Wherever a method is named below, the value is a machine-learned estimate of what it would give, not a calculation or measurement. Some random noise has been added.

The ML-predicted r2SCAN prediction for the relaxed interfacial work of separation of AgMg(110) deposited over 14.0 atoms/nm² of Mn on CuAl2-type W2B(101) (remark: not checked against measurements) is 3.0 J/m².
Modelling Ga at a site normally held by Si and N on the Ge sublattice in adjacent positions in the SiGe, ordered as zinc blende (the real alloy is random) lattice with ML-predicted HSE06, one finds that the pair binding strength (energy by which the neutral pair lies below its separate neutral constituents) is about 1.6 eV.
For the Ag_i defect with an extra C atom between lattice sites as its nearest neighbour in SiGe, the neutral-pair binding energy at the ML-predicted HSE06 level of theory is 0.8 eV.
Note that the ML-predicted r2SCAN relaxed work of adhesion for the Ta(110)/TiN(110) (rock salt structure) junction incorporating 6.8e14 Si atoms per square centimetre (remark: not checked against measurements) is 3.0 J/m².
With ML-predicted r2SCAN+rVV10, the relaxed interfacial work of separation for W(110) on anti-CdI2-type Nb2C(0001) with C at 3/4 monolayer coverage where the two meet (remark: this method has passed no lab check, and failed one on pairs that react) is about 5.8 J/m².
The relaxed work of separation for Pd(111)/monoclinic tungsten trioxide-type WO3(010) with F impurities at 3.6e14 cm⁻² between film and substrate (remark: not checked against measurements), according to ML-predicted r2SCAN, is about 0.97 J/m2.
